Output of a DFT surrogate for known or invented materials (not calculations):

ML-r2SCAN+rVV10 run on C2AuZn in P4/mmm finished: shear modulus = 56 GPa
ML-r2SCAN with HSE06 band edges run on LaZn contact on aluminum arsenide (001) (remark: this method failed a lab check) finished: electron barrier = 0.4 eV